Task: estimate the ML-r²SCAN and r²SCAN+rVV10 result for Y2BiCl2O3F (P4/nmm, #129).
Answer: electronic polarizability volume 17.7 Å³ per formula unit

Task: estimate the ML-r²SCAN+U and HSE06 result for NiZrF6 (R-3, #148).
Answer: electronic polarizability volume 8.0 Å³ per formula unit